Estimated by a model fitted to DFT

cubic Ca(111) with a tetragonal CuAu(110) overlayer by surrogate r2SCAN+rVV10 => ideal work of separation 2.62 J m⁻²
tetragonal Mo2N(001) with a FeB-type ZrGe(010) overlayer by surrogate r2SCAN+rVV10 => ideal work of separation 3.04 J m⁻²
P213 RhSi(111) on I41/amd LuPO4(100) by surrogate r2SCAN+rVV10 (remark: this method failed a lab check: work of separation) => ideal work of separation 0.77 J m⁻²
tetragonal ZnGeP2(101) with a cubic GaP(110) overlayer by surrogate r2SCAN+rVV10 => ideal work of separation 0.96 J m⁻²
cubic SrHg(110) with a full-Heusler Co2MnGe(110) overlayer by surrogate r2SCAN+rVV10 => ideal work of separation 2.27 J m⁻²
rhombohedral Bi2GeTe4(0001) with a cubic LiCl(100) overlayer by surrogate r2SCAN+rVV10 => ideal work of separation 0.22 J m⁻²
TiSi2(001) [Fddd] with a NaCl-type TbAs(100) overlayer by surrogate r2SCAN+rVV10 => ideal work of separation 1.56 J m⁻²
cubic BaMoO3(110) with an orthorhombic Cr3C2(001) overlayer by surrogate r2SCAN+rVV10 => ideal work of separation 2.5 J m⁻²
I4/mcm Mo2B(101) on P-6m2 WN(10-10) by surrogate r2SCAN+rVV10 => ideal work of separation 3.33 J m⁻²
full-Heusler Co2FeAl(111) with a monoclinic TaSe3(001) overlayer by surrogate r2SCAN+rVV10 => ideal work of separation 2.4 J m⁻²
cubic PbS(100) with a tetragonal BaNb4O6(100) overlayer by surrogate r2SCAN+rVV10 (remark: this method failed a lab check: work of separation) => ideal work of separation 1.65 J m⁻²
fcc Cu(111) with a hexagonal close-packed Lu(0001) overlayer by surrogate r2SCAN+rVV10 => ideal work of separation 3.51 J m⁻²
tetragonal KN3(112) with a hexagonal MoP(10-11) overlayer by surrogate r2SCAN+rVV10 (remark: this method failed a lab check: work of separation) => ideal work of separation 0.94 J m⁻²
W5Si3-type V5Si3(110) with a cubic YH2(111) overlayer by surrogate r2SCAN+rVV10 => ideal work of separation 2.34 J m⁻²
Y-terminated aluminium diboride-structured YB2(0001)–Ir(111) interface by surrogate r2SCAN+rVV10 (remark: this method has passed no lab check, and failed one on pairs that react) => ideal work of separation 4.4 J m⁻²
tetragonal AlGaAs2(100) [zincblende (110)] with a tetragonal BaTe2(112) overlayer by surrogate r2SCAN+rVV10 => ideal work of separation 0.76 J m⁻²
P-31c Ti6O(10-10) on P212121 BeO2H2(011) by surrogate r2SCAN+rVV10 (remark: this method failed a lab check: work of separation) => ideal work of separation 1.05 J m⁻²
Fd-3m HfW2(111) on Fd-3m Si(100) by surrogate r2SCAN+rVV10 (remark: this method failed a lab check: work of separation) => ideal work of separation 4.3 J m⁻²
P63/mmc Ti2InN(0001) on Pnma YScO3(110) by surrogate r2SCAN+rVV10 (remark: this method failed a lab check: work of separation) => ideal work of separation 2.16 J m⁻²
orthorhombic CaBr2(100) with an orthorhombic AlO2H(100) overlayer by surrogate r2SCAN+rVV10 => ideal work of separation 0.41 J m⁻²
D8m W5Si3(110) with a tetragonal Mo5Ge3(110) overlayer by surrogate r2SCAN+rVV10 => ideal work of separation 5.05 J m⁻²
rhombohedral MoS2(0001) with a cubic TaN(100) overlayer by surrogate r2SCAN+rVV10 (remark: this method failed a lab check: work of separation) => ideal work of separation 1.09 J m⁻²
Pm-3m Pd3Sn(100) on Fm-3m Rh(110) by surrogate r2SCAN+rVV10 => ideal work of separation 3.75 J m⁻²
rhombohedral NaHoS2(10-14) with a tetragonal CuInS2(110) overlayer by surrogate r2SCAN+rVV10 => ideal work of separation 0.66 J m⁻²
Pm-3m CoGa(110) on Fd-3m Si(110) by surrogate r2SCAN+rVV10 (remark: this method failed a lab check: work of separation) => ideal work of separation 2.75 J m⁻²
orthorhombic Pt3Ge2(100) with a tetragonal MnIr(110) overlayer by surrogate r2SCAN+rVV10 => ideal work of separation 3.95 J m⁻²
cubic Na2Se(111) with a hexagonal CdSe(10-10) overlayer by surrogate r2SCAN+rVV10 => ideal work of separation 0.4 J m⁻²
hexagonal BaAgP(10-10) with a tetragonal Nb3B2(100) overlayer by surrogate r2SCAN+rVV10 (remark: this method failed a lab check: work of separation) => ideal work of separation 2.07 J m⁻²
tetragonal Ni3P(110) with a cubic PtAl(110) overlayer by surrogate r2SCAN+rVV10 => ideal work of separation 2.72 J m⁻²
Fd-3m SrPd2(110) on Pm-3m ScAl3(110) by surrogate r2SCAN+rVV10 => ideal work of separation 3.28 J m⁻²
rhombohedral KDyS2(0001) with an antifluorite Na2O(111) overlayer by surrogate r2SCAN+rVV10 => ideal work of separation 0.6 J m⁻²
GdFeO3-type SrRuO3(100) with a hexagonal Ta3AlC2(0001) overlayer by surrogate r2SCAN+rVV10 => ideal work of separation 3.46 J m⁻²